Machine-learning estimates, not calculations

According to ML-estimated hybrid DFT (HSE06), the (La_Al–Cuᵢ) defect complex in corundum (aluminium oxide) has an association energy (isolated defects minus complex) for Fermi level in the middle of the gap of 0.31 eV.
At the ML-estimated hybrid DFT (HSE06) level, the (Va_O–Feᵢ) defect complex in bixbyite indium sesquioxide shows an association energy (isolated defects minus complex) for (Va_O–Feᵢ)²⁺ from Va_O¹⁺ + Feᵢ¹⁺ of 0.5 eV.
According to surrogate hybrid DFT (HSE06), the (S_O–Ti_Zr) defect complex in monoclinic zirconium oxide (remark: shallow levels aren't counted) has a (4+/2+) charge transition level above the VBM of 1.63 eV.
According to ML-hybrid DFT (HSE06), the (Si_Ge–Mnᵢ) defect complex in diamond-cubic germanium (space group No. 227) has an association energy (isolated defects minus complex) for Fermi level at the conduction band minimum of 0.13 eV.
At the ML-estimated hybrid DFT (HSE06) level, the (Be_Si–W_C) defect complex in 4H-silicon carbide shows an association energy (isolated defects minus complex) for (Be_Si–W_C)⁰ from Be_Si²⁻ + W_C²⁺ of 3.68 eV.
At the ML-predicted hybrid DFT (HSE06) level, the (C_Ga–S_P) defect complex in zinc-blende gallium(III) phosphide (space group No. 216) (remark: shallow levels aren't counted) shows a (2+/1+) charge transition level above the VBM of 0.81 eV.
At the ML-DFT (r2SCAN) level, Ni hopping between interstitial positions in bixbyite yttrium(III) oxide (space group No. 206) (q = +1) shows a migration barrier of 0.87 eV.
According to ML-predicted hybrid DFT (HSE06), Zr hopping between interstitial positions in rhombohedral lithium tantalate (space group No. 161) (q = +4) has a migration barrier of 3.51 eV.
At the ML-hybrid DFT (HSE06) level, the (Beᵢ–Liᵢ) defect complex in rock-salt magnesia shows an association energy (isolated defects minus complex) for Fermi level at the conduction band minimum of 0.48 eV.
According to ML-estimated DFT (r2SCAN), Fe hopping between interstitial positions in β-gallia (space group No. 12) (q = +4) has a migration barrier of 0.87 eV.
At the estimated hybrid DFT (HSE06) level, the (Ag_Si–Va_Si) defect complex in β-silicon nitride (space group No. 176) shows an association energy (isolated defects minus complex) for neutral defects of 2.45 eV.
According to ML-hybrid DFT (HSE06), interstitial N next to interstitial vanadium (V, which isn't a vacancy) in diamond cubic Si (space group Fd-3m) has an association energy (isolated defects minus complex) for neutral defects of 2.41 eV.